Machine-learning estimates, not calculations

Compound & Theory & Ideal work of separation (W$_{sep}$) [J/m^2] \\
\hline
film of LaCd(100) on K(111) & estimated r²SCAN+rVV10 & 0.72 \\